Approximate values from a learned model for possibly hypothetical materials

ML-r2SCAN+rVV10 run on CoAl(110) on V2C(110) (ζ-Fe2N structure) (remark: this method failed a lab check) finished: interface separation energy = 3.84 J/m²
ML-r2SCAN+rVV10 run on Cu2SrTe4Tl2 [No. 72] finished: ΔH_f = -0.55 eV per atom
ML-GW (G0W0@r2SCAN) run on strontium thioaluminate [No. 66] finished: predicted E_g = 5.88 eV
ML-r2SCAN meta-GGA run on ZrO2 with a Ru3Zn overlayer (remark: a learned potential made the glass) finished: W_sep (unrelaxed) = 1.65 J/m²
ML-r2SCAN meta-GGA run on CdCuHf2O6 [No. 65] finished: m_e* = 5.5 m_0
ML-r2SCAN meta-GGA run on KCu3O2 [P-3m1] finished: r2SCAN electronic dielectric constant = 4.54
ML-r2SCAN+rVV10 with HSE06 band edges run on CoAl(110) on a zircon-structured HfSiO4(100) substrate finished: φ_Bn = 2.63 eV
an ML model of a dielectric-dependent hybrid+SOC run on K0.5Na0.5Ta0.25Nb0.75O3/AgSbO3 on LaAl0.5Ga0.5O3(001) (remark: this method failed a lab check) finished: conduction band offset ΔE_c (positive if lower in the first layer) = -1.51 eV
ML-r2SCAN meta-GGA run on FeMn8Pt7 [No. 139] finished: ΔH_f = -0.63 eV per atom
ML-r2SCAN meta-GGA run on Na6UO6 [R-3] finished: hole eff. mass = 8.8 m_0
an ML model of a learned potential run on Si0.64Mg0.36O1.64 glass finished: mass density ρ_m = 2.45 g cm⁻³
ML-r2SCAN meta-GGA run on Ba2BiAu [Amm2] finished: plasma frequency ω_p = 0.94 eV
ML-r2SCAN meta-GGA run on CuGe2In3Sc3 [No. 25] finished: plasma frequency ω_p = 3.37 eV
ML-HSE06 with spin-orbit coupling where it matters, averaged at 300 K, over all directions run on Ag3Se14Si3Te7Y9 [No. 90] finished: average effective mass of holes with the HSE06 hybrid functional = 1.02 m_0
ML-r2SCAN with hybrid band edges run on GaN covered by MgN0.18Te0.73 (remark: a learned potential made the glass; this method failed a lab check) finished: conduction band offset (insulator minus the semiconductor) = 0.90 eV
ML-r2SCAN meta-GGA run on lutetium(III) oxide (100) surface [No. 12] finished: γ_surf = 1.29 J/m²
ML-r2SCAN meta-GGA run on BaTe2Tl2 [No. 166] finished: hole eff. mass = 0.35 m_0
ML-r2SCAN meta-GGA run on amorphous Fe37Cr52B11 (remark: a learned potential made the glass) finished: energy of formation = 0.30 eV per atom
ML-r2SCAN meta-GGA run on SmNp3ZnPd24Au [P63mc] finished: G = 42.7 GPa
ML-r2SCAN meta-GGA run on Zr2CoRu [Fm-3m], (331) surface finished: γ_surf = 2.22 J/m²
ML-r2SCAN+rVV10 with HSE06 band edges run on film of MgAl2C2(0001) on cubic GaN(110) finished: valence band offset ΔE_v (positive if lower in the substrate) = 1.48 eV
ML-r2SCAN meta-GGA run on Ge3Rb2S4 [No. 5] finished: m_e* = 0.77 m_0
ML-HSE06+SOC run on Ga0.4375In0.5625As–Zn0.25Cd0.3125Mg0.4375S0.5Se0.5 heterointerface, coherently strained to (001)-oriented In0.3125Ga0.6875P (remark: this method failed a lab check) finished: valence band offset ΔE_v (positive if lower in the second layer) = 1.64 eV
an ML model of a dielectric-dependent hybrid+SOC run on LaLuO3/BaSnO3 on Ba0.5Sr0.5HfO3(001) (remark: this method failed a lab check) finished: valence band offset ΔE_v (positive if lower in the second layer) = 0.83 eV